At the ML-r2SCAN+U and PBEsol+U level, Pb3TiMo2O9 (C2) shows an ε_∞ of 9.
At the ML-r2SCAN level, K4BN2Cl (P-1) shows an optical dielectric constant calculated with r2SCAN of 2.8.
According to ML-HSE06, LuScAl2O6 (Pmn21) has an ε_∞ of 3.8.
At the ML-HSE06 level, CuC3ZrH4I (P-1) shows an ε_∞ of 4.6.
At the ML-HSE06 level, Cd2MgTe3 (Ima2) shows an ε_∞ of 6.2.
According to ML-r2SCAN, Ba2Al2ZnAs2O11 (P2_1/c) has an ε_∞ of 2.9.
According to ML-r2SCAN, SmHfN2I (P3m1) has an optical dielectric constant calculated with r2SCAN of 6.9.
According to ML-HSE06, Y3Cd4Ga3Sn2Te3O26 (P-31c) has an ε_∞ of 3.8.
According to ML-HSE06, LaAl2O4Cl (P4/mmm) has an ε_∞ of 3.4.
At the ML-HSE06 level, K2In2Te3 (Fmm2) shows an ε_∞ of 6.2.
According to ML-r2SCAN, Mg2SnS4 (P-1) has an optical dielectric constant calculated with r2SCAN of 5.6.
At the ML-r2SCAN level, NdBiO3 (P6_3cm) shows an optical dielectric constant calculated with r2SCAN of 4.7.